# Properties predicted by machine learning for materials that may not exist

We ran ML-r²SCAN on Li4IrO4 (No. 12) and found that its K0 is 83 GPa. We ran ML-r²SCAN on Al18Co5Pd6Pt3 (No. 146) and found that its K0 is 158 GPa. When RaGaBiO2F4 (No. 11) is calculated with ML-r²SCAN, the K0 is 68 GPa. When LaRh2O6 (No. 162) is calculated with ML-r²SCAN, the K0 is 145 GPa. We ran ML-r2SCAN+D4 on SbTeSe4 (No. 10) and found that its K0 is 31.0 GPa. When Sc4AsS3 (Pm-3m) is calculated with ML-r²SCAN, the K0 is 102 GPa. When Ti2CuAl (No. 139) is calculated with ML-r²SCAN, the K0 is 128 GPa. We ran ML-r²SCAN on Sr2MoO4 (I4/mmm) and found that its K0 is 144 GPa. We ran ML-r2SCAN+U on Sb4Si3O12 (I-43d) and found that its K0 is 49.7 GPa. We ran ML-r²SCAN on Ti3AuGa2 (P4/mmm) and found that its K0 is 133 GPa. We ran ML-r2SCAN+D4 on CuZr4S8 (No. 2) and found that its K0 is 51.7 GPa. When lanthanum(III) fluoride (No. 176) is calculated with ML-r2SCAN+rVV10, the K0 is 88 GPa. When WBe3 (No. 165) is calculated with ML-r²SCAN, the K0 is 193 GPa. When Ag2Sn2ZnTe2 (No. 216) is calculated with ML-r2SCAN+rVV10, the K0 is 51.1 GPa. We ran ML-r²SCAN on Pd5Ag2Sb (No. 139) and found that its K0 is 151 GPa. When Rb2OsO4 (No. 139) is calculated with ML-r²SCAN, the K0 is 69 GPa. We ran ML-r2SCAN+rVV10 on BeCd9Te9H2S2 (No. 43) and found that its K0 is 36.7 GPa. We ran ML-r2SCAN+U on Cu3Ga2AlO6 (P63/mcm) and found that its K0 is 176 GPa. We ran ML-r2SCAN+rVV10 on PtIn2Te5 (R3m) and found that its K0 is 34.6 GPa. When MnBeAlSi2S7 (No. 169) is calculated with ML-r²SCAN, the K0 is 46.4 GPa. When Y2Nb2C3 (No. 12) is calculated with ML-GGA-PBEsol, the K0 is 154 GPa. When FrCuUS3 (No. 13) is calculated with ML-r2SCAN+rVV10, the K0 is 38.9 GPa. We ran ML-r²SCAN on Co6InSb (No. 187) and found that its K0 is 142 GPa. We ran ML-r²SCAN on Na8SnGe7O12 (R3) and found that its K0 is 41.1 GPa.